Estimated by a model fitted to DFT

crystal  method  remark  result
cubic ZrN(100)/tetragonal V<sub>5</sub>Si<sub>3</sub>(110) interface  ML-r2SCAN+rVV10  -  ideal work of separation (W<sub>sep</sub>) 3.68 J/m2
tetragonal MoSi<sub>2</sub>(101)/cubic SrCl<sub>2</sub>(111) interface  ML-r2SCAN+rVV10  this method failed a lab check: work of separation  ideal work of separation (W<sub>sep</sub>) 0.29 J/m2
cubic HoRh(110)/cubic LiZnN(110) interface  ML-r2SCAN+rVV10  this method failed a lab check: work of separation  ideal work of separation (W<sub>sep</sub>) 2.85 J/m2
P63/mmc Zr(10-11) on P-3m1 MgBe2N2(0001)  ML-r2SCAN+rVV10  this method failed a lab check: work of separation  ideal work of separation (W<sub>sep</sub>) 1.36 J/m2
cubic PtSn<sub>2</sub>(111)/cubic YPd<sub>3</sub>(100) interface  ML-r2SCAN+rVV10  -  ideal work of separation (W<sub>sep</sub>) 2.55 J/m2
orthorhombic NbB(010)/orthorhombic Ni<sub>2</sub>Si(100) interface  ML-r2SCAN+rVV10  -  ideal work of separation (W<sub>sep</sub>) 5.17 J/m2
hexagonal Pt<sub>2</sub>Ge(10-10)/hexagonal Nb<sub>3</sub>Se<sub>4</sub>(10-10) interface  ML-r2SCAN+rVV10  -  ideal work of separation (W<sub>sep</sub>) 1.7 J/m2
tetragonal BaNb<sub>4</sub>O<sub>6</sub>(001)/orthorhombic PdSe<sub>2</sub>(001) interface  ML-r2SCAN+rVV10  this method failed a lab check: work of separation  ideal work of separation (W<sub>sep</sub>) 1.06 J/m2
P6222 TaGe2(10-11) on P63/mmc NiSb(10-11)  ML-r2SCAN+rVV10  -  ideal work of separation (W<sub>sep</sub>) 2.37 J/m2
I41/amd YSi2(103) on I41md TaP(001)  ML-r2SCAN+rVV10  -  ideal work of separation (W<sub>sep</sub>) 3.75 J/m2
Mg(0001)/ReO<sub>3</sub>(110) (rhenium trioxide type)  ML-r2SCAN+rVV10  this method has passed no lab check, and failed one on pairs that react  separation work 2.16 J/m2
I4/mmm TiAl3(101) on P21/m In6S7(001)  ML-r2SCAN+rVV10  this method failed a lab check: work of separation  ideal work of separation (W<sub>sep</sub>) 2.07 J/m2